Neural-network predictions for materials that may not exist (not simulated directly):

* Ag2MgGeO4 (I-4), Li on Mg's site: ML-r²SCAN with HSE06 band edges (remark: further charges may be stable) (0/1-) charge transition level above the VBM 1.1 eV